Estimated by a model fitted to DFT

compound & case & functional & remark & result \\
\hline
m-O$_2$Zr & defect pair of a Re-for-Zr substitution and a Hf-for-Zr substitution ($\mathrm{Re_{Zr}}$–$\mathrm{Hf_{Zr}}$) & ML-estimated HSE & shallow levels aren't counted & transition level above valence band (0/-1) 4.75 eV \\
4H-CSi & defect pair of an O-for-C substitution and a Bi-for-Si substitution ($\mathrm{O_{C}}$–$\mathrm{Bi_{Si}}$) & ML-estimated HSE & shallow levels aren't counted & transition level above valence band (+3/+1) 0.58 eV \\